Output of a DFT surrogate for real and hypothetical materials (not simulated directly).

Crystal	Symmetry	Functional	Magnetic moment [μB/atom]
cubic Cu3Ti4ScO12	Im-3	ML-r2SCAN	0.092
YLa2CaRh	P4/mmm	ML-r2SCAN	0.007
SrAl3Bi2PO11	R32	ML-PBE0	0.000
cubic Cs2PaSnSe6	Fm-3m	ML-r2SCAN+rVV10	0.000